A fitted model's guesses for materials that may not exist.

compound  space group  system  method  migration barrier [eV]
ZrMg$_{2}$Ba$_{6}$Ge$_{7}$O$_{24}$  P-1, No. 2  migration of the Ba vacancy, ion charge: 2, path: the easiest  ML-r2SCAN on a learned potential's paths  1.39
Cu2Ti3O8  C2/m  Cu migration by the interstitial mechanism, charge: 2, path: the easiest  ML-HSE06 on a learned potential's paths  0.67
ordered Al$_{0.4}$Ga$_{0.6}$Sb  Cmce, No. 64  Sb interstitial migration, path: the easiest  ML-r2SCAN+rVV10 on a learned potential's paths  0.41
Ga$_{2}$Hg$_{3}$S$_{6}$  P2$_{1}$, No. 4  Hg interstitial migration, ion charge: 1, path: the easiest  ML-HSE06 on a learned potential's paths  0.49
SnMnP$_{2}$  I-42d, No. 122  migration of the Mn vacancy, ion charge: 2, path: the easiest  ML-HSE06 on a learned potential's paths  1.12
TiC  P-6m2  C migration by the vacancy mechanism, path: the easiest  ML-r2SCAN on a learned potential's paths  3.18
Lu2Si2O7  P41212  Lu migration by the vacancy mechanism, charge: 3, path: the easiest  ML-r2SCAN on a learned potential's paths  2.39
V$_{2}$NbC  C222$_{1}$, No. 20  migration of the C vacancy, path: the easiest  ML-r2SCAN on a learned potential's paths  2.87
HeSi  Fd-3m  He migration by the interstitial mechanism, charge: 2, path: the easiest  ML-HSE06 on a learned potential's paths  0.18
Zn$_{5}$Na$_{2}$Si$_{2}$Te$_{7}$Se$_{4}$  P-3m1, No. 164  Si interstitial migration, ion charge: 2, path: the easiest  ML-HSE06 on a learned potential's paths  0.71
AlTi$_{3}$B$_{2}$  P6$_{3}$/mmc, No. 194  Al interstitial migration, path: the easiest  ML-r2SCAN on a learned potential's paths  0.24
Cu$_{3}$ZrHf  Cmcm, No. 63  migration of the Hf vacancy, path: the easiest  ML-r2SCAN on a learned potential's paths  1.34
zinc-blende MgS  -  migration of the Mg vacancy, ion charge: 2, path: the easiest  ML-r2SCAN on a learned potential's paths  0.84
WSi$_{5}$  P6$_{3}$22, No. 182  migration of the Si vacancy, path: the easiest  ML-r2SCAN on a learned potential's paths  0.34
Sr2Zn6Sn3W3O17  Pnma  O migration by the vacancy mechanism, charge: -2, path: the easiest  ML-r2SCAN on a learned potential's paths  0.81
PdNi$_{6}$O$_{8}$  P3, No. 143  migration of the O vacancy, ion charge: -2, path: the easiest  ML-r2SCAN on a learned potential's paths  1.69
ordered In$_{0.875}$Al$_{0.125}$P  F-43m, No. 216  Al interstitial migration, ion charge: 3, path: the easiest  ML-HSE06 on a learned potential's paths  1.58
Nb$_{4}$Sr$_{5}$O$_{15}$  P-3m1, No. 164  migration of the O vacancy, ion charge: -2, path: the easiest  ML-r2SCAN on a learned potential's paths  0.86
CrB-type PdZr  -  migration of the Pd vacancy, path: the easiest  ML-r2SCAN on a learned potential's paths  1.21
TlHf$_{3}$C  Pm-3m, No. 221  migration of the C vacancy, path: the easiest  ML-r2SCAN on a learned potential's paths  3.95
Sr$_{3}$N$_{2}$  Ia-3, No. 206  migration of the N vacancy, ion charge: -3, path: the easiest  ML-r2SCAN on a learned potential's paths  1.62
MoTaO$_{4}$  P-1, No. 2  migration of the Ta vacancy, ion charge: 3, path: the easiest  ML-r2SCAN on a learned potential's paths  3.18
IrTaB  Cmcm, No. 63  migration of the B vacancy, path: the easiest  ML-r2SCAN on a learned potential's paths  1.76
CrS2  P63/mmc  S migration by the vacancy mechanism, charge: -2, path: the easiest  ML-r2SCAN+rVV10 on a learned potential's paths  1.28
Ni$_{2}$PO$_{4}$F  C2/c, No. 15  migration of the F vacancy, ion charge: -1, path: the easiest  ML-HSE06 on a learned potential's paths  0.98
In$_{2}$Rb$_{2}$As$_{2}$O  C2/m, No. 12  migration of the In vacancy, ion charge: 2, path: the easiest  ML-r2SCAN on a learned potential's paths  0.98
ordered CuGe$_{0.5}$Si$_{0.5}$S$_{2}$  Pmn2$_{1}$, No. 31  migration of the Cu vacancy, ion charge: 1, path: the easiest  ML-HSE06 on a learned potential's paths  0.73
Ti$_{3}$N$_{4}$  Pnma, No. 62  migration of the N vacancy, ion charge: -3, path: the easiest  ML-HSE06 on a learned potential's paths  1.38
Ge$_{4}$OS$_{3}$  P-1, No. 2  migration of the Ge vacancy, ion charge: 2, path: the easiest  ML-r2SCAN+rVV10 on a learned potential's paths  0.78
OsPTe  R-3m, No. 166  migration of the P vacancy, path: the easiest  ML-r2SCAN on a learned potential's paths  1.99
W$_{3}$RbTe$_{3}$  P6$_{3}$/m, No. 176  migration of the W vacancy, path: the easiest  ML-r2SCAN on a learned potential's paths  2.01
SrO  Pbcm, No. 57  migration of the Sr vacancy, ion charge: 2, path: the easiest  ML-r2SCAN+rVV10 on a learned potential's paths  1.14